To the reader: each result here is what a machine-learned model estimates the named functional would give, not a calculation or measurement. Some random noise has been added.

The segregation energy (energy change on moving the dopant from inside the semiconductor to its most stable interface site) obtained with ML-estimated r2SCAN for an interface between Ir and SiGe(110) containing Al substituting for Si (remark: an idealized interface) is -1.44 eV.
Using ML-estimated r2SCAN, we find that the segregation energy (dopant energy at the best interface site minus that inside the semiconductor) for the Ag interstitial at the interface that Si(111) forms with Ga (remark: an idealized interface) is about -2.1 eV.
Property: segregation energy (negative when the best interface site is more stable than a site inside the semiconductor); system: the Al/SiGe(001) interface with Mo at an interstitial site (remark: an idealized interface); ML-estimated r2SCAN value: -2.5 eV.
When WB2 on Si(111) with Zn at an interstitial site at the interface (remark: an idealized interface) is treated with ML-estimated r2SCAN, the interface segregation energy (referenced to the dopant inside the semiconductor, negative if the best interface site attracts it) is -2.21 eV.
